Estimated by a model fitted to DFT

## hexagonal GaN, S at a N site paired with Te replacing a N atom
ML-predicted HSE06 results
binding energy when E_F lies at the valence band's top: -0.57 eV

## HfZrO4 in Pc, Br at a site normally held by O and the H interstitial on neighbouring sites, an ordered alloy
ML-predicted HSE06 results
remark: shallow levels aren't counted
+4/+2 charge-state transition energy above the VBM: 0.66 eV

## monoclinic HfO2, complex of Na at a Hf site and a Sc_Hf substitution
ML-estimated HSE06 results
remark: shallow levels aren't counted
ε(0/-1) above the valence band maximum: 0.88 eV

## α-quartz SiO2 in P3221, substitutional Sn on the Si site immediately neighbouring one Sc atom in place of a host Si atom
ML-estimated HSE06 results
binding energy of the pair in charge state -1: -0.12 eV

## 2H-AlN, Ga on Al's site next to Na on Al's site
surrogate HSE06 results
remark: shallow levels aren't counted
transition level for +1/0 relative to the VBM: 0.48 eV

## diamond cubic Si, silver substituting for silicon next to boron on the silicon site
ML-estimated HSE06 results
remark: shallow levels aren't counted
+1/0 level, VBM-referenced: 0.08 eV

## monoclinic ZrO2, +3 state of Y_i
estimated r2SCAN results
migration energy: 2.17 eV

## θ-Al2O3 in C2/m, first-neighbour pair formed by substitutional Zr on the Al site and As substituting for O
ML-HSE06 results
binding energy of the -2 complex: 0.37 eV

## ZnS in F-43m, migration of interstitial Se, zinc-blende, charge 0
ML-predicted r2SCAN results
migration enthalpy: 0.7 eV

## 4H-SiC, nearest-neighbour configuration of an interstitial C atom and one Cr atom in an interstitial position
ML-estimated HSE06 results
energy lowering upon pairing, C_i(+1) + Cr_i(+1) → C_i–Cr_i(+2): 1.69 eV

## diamond, N occupying one C site paired with W substituting for C at nearest-neighbour distance
ML-estimated HSE06 results
binding energy (positive if they attract) (N_C(0) + W_C(+1) → N_C–W_C(+1)): 3.44 eV

## Ga2O3 in C2/m, -1 state of I on interstitial sites, β-phase
surrogate r2SCAN results
diffusion barrier: 0.74 eV

## germanium, As substituting for Ge next to a Zn atom occupying a Ge site
ML-HSE06 results
binding energy (positive if they attract) (As_Ge(+1) + Zn_Ge(-2) → As_Ge–Zn_Ge(-1)): 0.87 eV

## zinc-blende CdTe in F-43m, nearest-neighbor pair of substitutional germanium on the cadmium sublattice and substitutional arsenic on the tellurium sublattice
surrogate HSE06 results
fixed-charge binding energy for As_Te(-1) + Ge_Cd(+2) → As_Te–Ge_Cd(+1): 0.98 eV

## litharge-type SnO, Br on O moving with a neighbouring V_O in charge state +3
surrogate HSE06 results
long-range migration barrier: 1.55 eV

## zinc-blende ZnSe, Nb substituting for Zn in the first coordination shell of interstitial H
ML-predicted HSE06 results
neutral binding energy: 1.73 eV

## tetragonal SrTiO3, Cd_Sr-Cu_Ti pair
ML-predicted HSE06 results
pair binding energy at total charge 0: 0.2 eV